Formula	Symmetry	Case	Functional	Remark	Result
rhombohedral Ca3MoO6	R-3	one calcium and one molybdenum atom with their lattice sites swapped, charge: 0	ML-r²SCAN	-	antisite pair formation energy (nearby sites) 3.9 eV
trigonal BaSrZn2O2Se2	P3m1	Ga_Se center, optimal growth conditions for forming the defect	ML-r²SCAN with HSE06 band edges	further charges may be stable	defect formation energy E^f for a mid-gap Fermi level 2.8 eV